Estimates, from a fitted model

For each compound: ML-estimated static relative permittivity; ML-estimated melting point [K]
Bi₀.₆Y₀.₄PO₄: 17.7 1400
La₁₃Gd₂.₇Nd₀.₃O₂₄: 19.3 2400
Sr3NiNb2O9: 29.5 2200
Sr₀.₉₂Ba₀.₀₈Ge₂B₂O₈: 7.9 1500
SiHgSb₂: 20.1 720
Nb3O12PrSr3: 38.7 1900
Ni₀.₉₅Co₀.₀₅F₂: 4.84 1500
LaSb3N4: 25.4 1200
Eu2Ge2O7: 11.7 1800
Pr₆BeCu₃O₁₃: 19.6 1900
Mg₂GeMo₃S₁₀: 11.4 1400
CuHSe2: 11.9 630
V₂Pd₂O₇: 8.3 1200
RbSZrO: 12.5 1600
GaCrO₃: 15.6 2200
Mg₃TeO₆: 9.2 2100
SrBa3(SiS3)4: 10.0 1300
Sm₃Dy₅O₁₂: 16.3 2500
Ni₀.₉₉Fe₀.₀₁O: 12.4 2200
Gd₂Si₃WO₁₂: 11.7 1700
Be₀.₅₆Zn₀.₄₄O: 8.1 2000
Rb0.03Li2.97SbCr0.059O4.089: 10.7 1500
AgTa0.51Nb0.49O3: 408 1600
KHSO₃: 5.5 580
Rb₂MgSnO₄: 8.4 1600
Ti2Er4S3O7: 21.4 2000
SrTi₂Fe₂O₈: 42.8 1700
Cd₀.₂Pb₀.₈F₂: 25.3 1000
V₂As₄Ni₂Pb₃O₂₀: 15.8 1200
La₂MgSiO₆: 21.0 2200
BaTi(SnO3)3: 21.0 1800
BaBrCl: 8.0 1100